Estimates for ideal, clean interfaces

Crystal, Method, Remark, Result
cubic TaN(100)/VN(100) interface, estimated r²SCAN+rVV10, -, ideal work of separation (W_sep) 1.94 J/m^2
VIr3(100)/CsS(010) interface, estimated r²SCAN+rVV10, this method failed a lab check: work of separation, ideal work of separation (W_sep) 1.72 J/m^2
Fddd TiSi2(010) on P63/mmc Ru(10-10), estimated r²SCAN+rVV10, -, ideal work of separation (W_sep) 5.28 J/m^2
PbI2(0001)/BeS(111)B interface, estimated r²SCAN+rVV10, -, ideal work of separation (W_sep) 0.26 J/m^2
Na3PaF8(110)/HfS3(001) interface, estimated r²SCAN+rVV10, -, ideal work of separation (W_sep) 0.16 J/m^2
Cr5B3(001)/NaN3(01-12) interface, estimated r²SCAN+rVV10, this method failed a lab check: work of separation, ideal work of separation (W_sep) 1.07 J/m^2
SrSn(010)/In(110) interface, estimated r²SCAN+rVV10, -, ideal work of separation (W_sep) 0.91 J/m^2
Ta3Al2C(100)/Os(10-11) interface, estimated r²SCAN+rVV10, -, ideal work of separation (W_sep) 5.37 J/m^2
Na(100)/Ir2P(100) interface, estimated r²SCAN+rVV10, -, ideal work of separation (W_sep) 1.9 J/m^2
YPt2(111)/Yb(100) interface, estimated r²SCAN+rVV10, -, ideal work of separation (W_sep) 3.02 J/m^2
HoTl(110)/LiTa3O8(110) interface, estimated r²SCAN+rVV10, this method failed a lab check: work of separation, ideal work of separation (W_sep) 1.9 J/m^2
ZnSnP2(100)/orthorhombic BaTiO3(100) interface, estimated r²SCAN+rVV10, -, ideal work of separation (W_sep) 0.64 J/m^2
Imma BaAg2(011) on P63/mmc PdTe(10-10), estimated r²SCAN+rVV10, -, ideal work of separation (W_sep) 1.47 J/m^2
BaMgF4(010)/ZnGa2Te4(100) interface, estimated r²SCAN+rVV10, -, ideal work of separation (W_sep) 0.17 J/m^2
MoGe2(001)/Ir(111) interface, estimated r²SCAN+rVV10, -, ideal work of separation (W_sep) 4.27 J/m^2
Co2B(101)/HfTe3(001) interface, estimated r²SCAN+rVV10, -, ideal work of separation (W_sep) 1.41 J/m^2
I213 Hg3S2Cl2(100) on Fd-3m C(100), estimated r²SCAN+rVV10, -, ideal work of separation (W_sep) 1.37 J/m^2
P63/mmc Ti(0001) on R-3m RbDyO2(10-14), estimated r²SCAN+rVV10, this method failed a lab check: work of separation, ideal work of separation (W_sep) 1.89 J/m^2
Ru(0001)/Cu2ZnGeSe4(101) interface, estimated r²SCAN+rVV10, this method failed a lab check: work of separation, ideal work of separation (W_sep) 2.7 J/m^2
W2C(010)/LuIr2(111) interface, estimated r²SCAN+rVV10, -, ideal work of separation (W_sep) 4.82 J/m^2
Ni3S2(10-11)/MnO2(100) interface, estimated r²SCAN+rVV10, this method failed a lab check: work of separation, ideal work of separation (W_sep) 0.91 J/m^2
PtSi(100)/Nb3Au(100) interface, estimated r²SCAN+rVV10, -, ideal work of separation (W_sep) 4.07 J/m^2
Ta2Te3(20-1)/K(100) interface, estimated r²SCAN+rVV10, -, ideal work of separation (W_sep) 0.84 J/m^2
Al(001) on SiC(110) (zinc blende structure), estimated r²SCAN+rVV10, this method failed its lab check, separation work 2.58 J/m^2
SrCl2(111)/PbS(111) interface, estimated r²SCAN+rVV10, -, ideal work of separation (W_sep) 0.17 J/m^2
Ta2C(0001)/SnSe(100) [Pnma] interface, estimated r²SCAN+rVV10, this method failed a lab check: work of separation, ideal work of separation (W_sep) 2.38 J/m^2
Pnma CaSnO3(001) on Immm Na2PtO2(010), estimated r²SCAN+rVV10, -, ideal work of separation (W_sep) 1.07 J/m^2
BiOF(001)/HfSe2(0001) interface, estimated r²SCAN+rVV10, -, ideal work of separation (W_sep) 0.26 J/m^2
Cd(0001) on a MgO(110) (rock salt structure) substrate, estimated r²SCAN+rVV10, this method failed a lab check: a work of adhesion's change between two substrates, separation work 0.99 J/m^2
YPt2(111)/MgF2(101) interface, estimated r²SCAN+rVV10, this method failed a lab check: work of separation, ideal work of separation (W_sep) 1.3 J/m^2
V2AlC(10-10)/MgAu(110) interface, estimated r²SCAN+rVV10, -, ideal work of separation (W_sep) 1.7 J/m^2
F-43m BN(110) on Fm-3m K2O(110), estimated r²SCAN+rVV10, -, ideal work of separation (W_sep) 0.72 J/m^2